Crystal	Symmetry	System	Method	Remark	Result
TiAl3/4H-SiC(000-1)	-	-	ML-r²SCAN with HSE06 band edges	this method failed a lab check	electron barrier 2.23 eV
monoclinic ordered Hg0.5Zn0.5O	C2/m	(0 0 1) surface, from the bulk band edges	ML-DFT-r2SCAN	-	ionization potential 5.61 eV
monoclinic GdY17Ga6O36	Cm	-	ML-DFT-HSE06	-	electronic permittivity 3.60
TaN(110)/ML MoSSe (S side down)	-	-	ML-r²SCAN+rVV10	-	unrelaxed work of separation 1.85 J/m²
orthorhombic Ca2Ga4Si3Mo2	Cmmm	-	ML-DFT-r2SCAN	-	shear modulus 60 GPa
Hf0.6Ta0.4O2.2/Ge7Sn	-	-	ML-r²SCAN with hybrid band edges	a learned potential made the glass; this method failed a lab check	electron barrier 2.55 eV
tetragonal LiInS2	I41/amd	Bi_Li	ML-r²SCAN with HSE06 band edges	further charges may be stable	transition level above valence band (+1/0) 1.95 eV
tetragonal Zr3Cu2Co4	P-4	-	ML-DFT-r2SCAN	-	shear modulus 48.3 GPa
Zn3Si–ZrO2 interface	-	-	ML-DFT-r2SCAN	a learned potential made the glass; this method failed a lab check	effective work function 3.93 eV
54TiO2·46SnO2 glass	-	-	ML-r²SCAN+rVV10	a learned potential made the glass	Young's modulus 124 GPa
SrCaCuO3	C2/m	neutral Ca vacancy, Ca-rich	ML-DFT-r2SCAN	-	defect formation energy 7.59 eV
monoclinic Sc3Se2S2	C2/m	(1 1 0) surface	ML-DFT-r2SCAN	-	work function 3.91 eV
Sr2Zn2CSF2	C2/c	Zn migration by the vacancy mechanism, charge: 1, path: the easiest	ML-r²SCAN on a learned potential's paths	-	migration barrier 0.84 eV
β-Al1.25In0.25Ga0.5O3/β-Al1.25In0.5Ga0.25O3 on β-AlGaO3(001)	-	-	an ML model of a dielectric-dependent hybrid+SOC	this method failed a lab check	electron barrier from the first layer into the second -0.29 eV
TaMnGe	P-62m	-	ML-DFT-r2SCAN	-	predicted band gap 0.00 eV
MoS2(0001) (R3m) on an InGaP2(112) (P-4m2) [zincblende (110)] substrate	-	-	ML-r²SCAN+rVV10 with HSE06 band edges	-	valence offset (film less substrate) -0.14 eV